## Sc4AlIn3Po3Te9 (space group Cmce)
ML-r2SCAN+rVV10 results
shear modulus μ: 17.5 GPa